Estimates, from a fitted model

For each compound: ML-estimated Debye temperature [K]; ML-estimated thermal conductivity λ [W m⁻¹ K⁻¹]; ML-estimated average volume per atom [Å³]; ML-estimated melting point [K]
Sr3Sm2O6 (strontium samarium oxide) is 376 1.72 16.61 2300
Nb20.4Cu0.171Ru5.529Ge3.9 (niobium copper ruthenium germanide) is 408 13.3 16.62 2200
CW2S6 is 228 15.0 19.28 1100
ScGa5.85O0.15Fe6 is 403 8.8 13.91 1400
LiCu3Fe4O12 (lithium copper iron oxide) is 571 6.0 9.39 1400
tetragonal Y2Fe3Ge5 (yttrium iron germanide) [P4/mnc] is 350 2.60 16.33 1400
BaCdPt is 164 23.3 26.7 1300
GdY6Cr3PO22 is 433 3.55 13.08 1800
Be2GeP4Sn is 482 20.9 18.55 1500
B2SiZn2 is 549 22.7 11.82 1100
Ru3Si2Tb is 427 16.6 15.56 2100
Nb0.82Ti0.18 intermetallic is 270 20.9 17.95 2200
CsMgBi intermetallic is 158 1.97 37.7 1000
YCr2Cu2Se2O4 is 305 1.87 13.49 1600
KGa(CO3)(OH)2 is 402 1.65 11.08 880
Nb0.95Ti0.05PtBe intermetallic is 349 14.9 13.64 1900
Fe2O (iron oxide) is 356 10.8 11.04 1500
ErHfNb intermetallic is 199 14.4 23.3 1900
GdCrRuO (gadolinium chromium ruthenium oxide) is 310 7.3 15.09 1800
InSeTe [P21/m] is 172 0.81 29.6 990
ZrNiGe (zirconium nickel germanide) is 444 6.7 15.57 1900
Ce2FePd2 intermetallic is 175 3.92 20.8 1100
Cr2Co17 intermetallic is 470 45.6 11.29 1600
Br10ORb3Re2 is 113 0.50 32.3 640